Estimated by a model fitted to DFT

{"compound": "theta-Al2O3", "space_group": "C2/m", "system": "Cl-on-O substitution paired with Na occupying one Al site at nearest-neighbour distance", "method": "ML-estimated HSE06", "remark": "shallow levels aren't counted", "(+1/0) level measured from the valence band maximum [eV]": 1.03}